At the ML-DD-RSH-CAM level, a vacancy on the F sublattice in BaFGdO₂ (Imma) (remark: further charges may be stable) shows a (+1/0) level relative to the valence band maximum of 4.52 eV. According to ML-r2SCAN with HSE06 band edges, Mn on In's site in Sr2In2O5 (C2/m) (remark: further charges may be stable) has a (+1/0) level relative to the valence band maximum of 1.65 eV. At the ML-DD-RSH-CAM level, Ge on the Al site in Al₂Cu₂Se₃Te (C2) (remark: further charges may be stable) shows a (+1/0) level relative to the valence band maximum of 1.50 eV. At the ML-HSE06 level, a vacancy on the Zn sublattice in As₂CaSnZn (Cmc2₁) (remark: further charges may be stable) shows a (+1/0) level relative to the valence band maximum of 0.01 eV. At the ML-r2SCAN+rVV10 with HSE06 band edges level, Te on the Sb site in Ga₇NbSb₈ (F4̄3m) (remark: further charges may be stable) shows a (+1/0) level relative to the valence band maximum of 0.68 eV. At the ML-DD-RSH-CAM level, K vacancy in K2SnCl4·H2O (Pnma) (remark: further charges may be stable) shows a (+1/0) level relative to the valence band maximum of 1.21 eV. At the ML-r2SCAN with HSE06 band edges level, F on the O site in HKO₁₀P₃Sm (P1̄) (remark: further charges may be stable; 4f levels left out) shows a (+1/0) level relative to the valence band maximum of 4.63 eV. At the ML-r2SCAN+rVV10 with HSE06 band edges level, Co on Zn's site in ZnTe (P63mc) (remark: further charges may be stable) shows a (+1/0) level relative to the valence band maximum of 0.01 eV. According to ML-HSE06, a H interstitial in AgIn₃P₂Se₂ (P4̄m2) (remark: further charges may be stable) has a (+1/0) level relative to the valence band maximum of 0.94 eV. At the ML-HSE06 level, N on O's site in MgMoO4 (P2/c) (remark: further charges may be stable) shows a (+1/0) level relative to the valence band maximum of 1.76 eV. At the ML-DD-RSH-CAM level, Cl on O's site in Cs3IO5 (Cmcm) (remark: further charges may be stable) shows a (+1/0) level relative to the valence band maximum of 3.24 eV. According to ML-r2SCAN with HSE06 band edges, Ni on O's site in CuNiMoO5 (C2/c) (remark: further charges may be stable) has a (+1/0) level relative to the valence band maximum of 2.07 eV. At the ML-r2SCAN+rVV10 with HSE06 band edges level, a Li self-interstitial in AlIn₄LiSe₈ (P4̄2m) (remark: further charges may be stable) shows a (+1/0) level relative to the valence band maximum of 1.87 eV. According to ML-r2SCAN+rVV10 with HSE06 band edges, C on O's site in CsTlO (I4/mmm) (remark: further charges may be stable) has a (+1/0) level relative to the valence band maximum of 1.34 eV. At the ML-HSE06 level, a H interstitial in zircon-type yttrium orthovanadate (remark: further charges may be stable) shows a (+1/0) level relative to the valence band maximum of 3.24 eV. At the ML-DD-RSH-CAM level, antisite Sc on the Ge sublattice in GeLu₂Sc₂SrTe₈ (Fd3̄m) (remark: further charges may be stable) shows a (+1/0) level relative to the valence band maximum of 1.40 eV. According to ML-DD-RSH-CAM, a vacancy on the As sublattice in As₄GaK (Pnma) (remark: further charges may be stable) has a (+1/0) level relative to the valence band maximum of 0.31 eV. According to ML-DD-RSH-CAM, a Zr self-interstitial in O₈SiZr₃ (P1) (remark: further charges may be stable) has a (+1/0) level relative to the valence band maximum of 5.47 eV. According to ML-r2SCAN with HSE06 band edges, N on the O site in FO₁₇Pr₅Si₂Te₃ (P1̄) (remark: further charges may be stable; 4f levels left out) has a (+1/0) level relative to the valence band maximum of 1.25 eV. According to ML-HSE06, a H interstitial in AsNbO₅ (P4/n) (remark: further charges may be stable) has a (+1/0) level relative to the valence band maximum of 3.89 eV. According to ML-r2SCAN with HSE06 band edges, O vacancy in C5H10N2O2 (P21/c) (remark: further charges may be stable) has a (+1/0) level relative to the valence band maximum of 1.70 eV. At the ML-HSE06 level, Al on Mg's site in MgSnAs2 (I-42d) (remark: further charges may be stable) shows a (+1/0) level relative to the valence band maximum of 1.29 eV. According to ML-HSE06, Nb on Al's site in InAlSb2 (R3m) (remark: further charges may be stable) has a (+1/0) level relative to the valence band maximum of 0.07 eV. At the ML-DD-RSH-CAM level, In on Cd's site in MgCdGe2As4 (I-4) (remark: further charges may be stable) shows a (+1/0) level relative to the valence band maximum of 1.20 eV.